A fitted model's guesses for possibly hypothetical materials:

Task: estimate the ML-r²SCAN with spin–orbit coupling result for AgScCl4 [C2/m, No. 12].
Answer: VB spin splitting 0.00 meV

Task: estimate the ML-r2SCAN result for Ba3Hf18Fe2Sb4As6 [Cm].
Answer: lowest plasma frequency ωp 0.84 eV